Surrogate-model predictions

Formula; Method; Remark; Result
K(110) on top of Sr-terminated SrSnO3(010) (orthorhombic perovskite structure); ML-r2SCAN+rVV10; this method failed a lab check: a work of adhesion's change between two substrates; separation work 0.5 J m⁻²
hexagonal Ti3AlC2(0001)/trigonal Mg3Sb2(0001); ML-r2SCAN+rVV10; this method failed a lab check: work of separation; ideal work of separation (W_sep) 2.2 J m⁻²